- amorphous Si33Sr28Sc22Y17 oxide: ML-HSE06 (remark: a learned potential made the glass) estimated energy gap including band tails 5.4 eV